Values estimated by a neural network for known or invented materials (not first-principles results)

ML-r2SCAN+rVV10 with HSE06 band edges run on single-layer PbI2/In(101) (remark: this method failed a lab check) finished: electron injection barrier = -0.26 eV
ML-r2SCAN+rVV10 with HSE06 band edges run on single-layer WSSe (Se side down)/TiTe2 (remark: this method failed a lab check) finished: electron injection barrier = 1.63 eV
ML-r2SCAN+rVV10 with HSE06 band edges run on monolayer phosphorene on Ti3C2Cl2 (remark: this method failed a lab check) finished: electron injection barrier = 0.72 eV
ML-r2SCAN+rVV10 with HSE06 band edges run on single-layer GeSe/Sb(01-12) (remark: this method failed a lab check) finished: electron injection barrier = 1.02 eV
ML-r2SCAN+rVV10 with HSE06 band edges run on monolayer MoSSe (Se side down) on In(101) (remark: this method failed a lab check) finished: electron injection barrier = 0.55 eV
ML-r2SCAN+rVV10 with HSE06 band edges run on single-layer HfSe2/1T-TaS2 (remark: this method failed a lab check) finished: electron injection barrier = 0.46 eV
ML-r2SCAN+rVV10 with HSE06 band edges run on single-layer SnSe2/HfTe2 (remark: this method failed a lab check) finished: electron injection barrier = 0.21 eV
ML-r2SCAN+rVV10 with HSE06 band edges run on single-layer ZrS2/PtTe (remark: this method failed a lab check) finished: electron injection barrier = 0.29 eV
ML-r2SCAN+rVV10 with HSE06 band edges run on monolayer WSi2N4 on Sb(0001) (remark: this method failed a lab check) finished: electron injection barrier = 1.22 eV
ML-r2SCAN+rVV10 with HSE06 band edges run on monolayer WSe2 on Ti(0001) (remark: this method failed a lab check) finished: electron injection barrier = 0.75 eV
ML-r2SCAN+rVV10 with HSE06 band edges run on single-layer ZrSe2/Td-WTe2 (remark: this method failed a lab check) finished: electron injection barrier = 0.22 eV
ML-r2SCAN+rVV10 with HSE06 band edges run on monolayer HfS2 on Al(110) (remark: this method failed a lab check) finished: electron injection barrier = 0.26 eV
ML-r2SCAN+rVV10 with HSE06 band edges run on single-layer PdSe2/VTe2 (remark: this method failed a lab check) finished: electron injection barrier = 1.18 eV
ML-r2SCAN+rVV10 with HSE06 band edges run on single-layer arsenene/Fe(110) (remark: this method failed a lab check) finished: electron injection barrier = 0.79 eV
ML-r2SCAN+rVV10 with HSE06 band edges run on single-layer SnO/TaS2 (remark: this method failed a lab check) finished: electron injection barrier = 3.28 eV
ML-r2SCAN+rVV10 with HSE06 band edges run on single-layer arsenene/Ir(110) (remark: this method failed a lab check) finished: electron injection barrier = 0.93 eV
ML-r2SCAN+rVV10 with HSE06 band edges run on single-layer MoSSe (S side down)/Ti(10-11) (remark: this method failed a lab check) finished: electron injection barrier = 0.98 eV
ML-r2SCAN+rVV10 with HSE06 band edges run on single-layer Sb2Te3/CoSi2(111) (remark: this method failed a lab check) finished: electron injection barrier = -0.03 eV
ML-r2SCAN+rVV10 with HSE06 band edges run on single-layer WSi2N4/Mo(111) (remark: this method failed a lab check) finished: electron injection barrier = 0.26 eV
ML-r2SCAN+rVV10 with HSE06 band edges run on monolayer MoSi2N4 on NbN(100) (remark: this method failed a lab check) finished: electron injection barrier = -0.15 eV
ML-r2SCAN+rVV10 with HSE06 band edges run on single-layer GaSe/ZrSiS (remark: this method failed a lab check) finished: electron injection barrier = 1.49 eV
ML-r2SCAN+rVV10 with HSE06 band edges run on single-layer WSSe (Se side down)/NiSi2(111) (remark: this method failed a lab check) finished: electron injection barrier = 1.13 eV
ML-r2SCAN+rVV10 with HSE06 band edges run on single-layer SnS2/MoSi2(110) (remark: this method failed a lab check) finished: electron injection barrier = 0.32 eV
ML-r2SCAN+rVV10 with HSE06 band edges run on single-layer phosphorene/Mo(110) (remark: this method failed a lab check) finished: electron injection barrier = 0.61 eV